Estimated by a model fitted to DFT

Au, diffusion of the Mg_Au-V_Au complex; surrogate r2SCAN; migration barrier: 0.62 eV
monoclinic ZrO2, Ag_Zr–Ga_O; ML-predicted HSE06 (remark: shallow levels aren't counted); (5-/4-) thermodynamic transition level above the valence band edge: 4.83 eV
rhombohedral LiTaO3, In hopping between interstitial positions, q=+1; ML-predicted r2SCAN; migration barrier: 1.18 eV
monoclinic HfO2 [P21/c, no. 14], Sc_Hf–Ni_i; ML-estimated HSE06 (remark: shallow levels aren't counted); acceptor ionization energy (-/0): 3.58 eV
4H-SiC [P63mc], As on Si's site next to interstitial Cu; ML-estimated HSE06; association energy for neutral pair from neutral constituents (positive = bound): 1.2 eV
beta-Ga2O3 [C2/m, no. 12], Ge_Ga–F_i; ML-HSE06; association energy for Fermi energy at mid-gap (positive = bound): 0.49 eV
β-Si3N4, Sb hopping between interstitial positions, q=+3; estimated r2SCAN; migration barrier: 0.35 eV
CuAu-I ordered InGaAs2 [P-4m2], Fe on Ga's site next to interstitial Li, an ordered alloy; ML-estimated HSE06; association energy for neutral pair from neutral constituents (positive = bound): 0.76 eV
sapphire (Al2O3), Be_Al–Ti_Al; ML-estimated HSE06; association energy for Be_Al^{-} + Ti_Al^{0} ⇌ (Be_Al-Ti_Al)^{-} (positive = bound): 0.21 eV
2H-MoS2, Sn_Mo–Sr_Mo; surrogate HSE06; association energy for Sn_Mo^{-} + Sr_Mo^{-} ⇌ (Sn_Mo-Sr_Mo)^{2-} (positive = bound): 0.51 eV
rhombohedral LaAlO3, Cu_i–H_i; ML-predicted HSE06; association energy for Cu_i^{-} + H_i^{-} ⇌ (Cu_i-H_i)^{2-} (positive = bound): 0.35 eV
Si, Cr_i–Si_i; ML-predicted HSE06; association energy for Cr_i^{+} + Si_i^{0} ⇌ (Cr_i-Si_i)^{+} (positive = bound): 1.56 eV
low quartz (SiO2), C_O–Ca_Si; ML-estimated HSE06; association energy for C_O^{-} + Ca_Si^{2-} ⇌ (C_O-Ca_Si)^{3-} (positive = bound): -1.5 eV
ceria (CeO2), La_Ce–Zn_Ce; surrogate HSE06; association energy for Fermi energy at mid-gap (positive = bound): 0.11 eV
tetragonal SrTiO3 [I4/mcm], C on Sr's site next to interstitial Co; surrogate HSE06; association energy for neutral pair from neutral constituents (positive = bound): 1.63 eV
ZnTe, Sr_Zn–V_Te; estimated HSE06; association energy for Fermi energy at the conduction band edge (positive = bound): 0.73 eV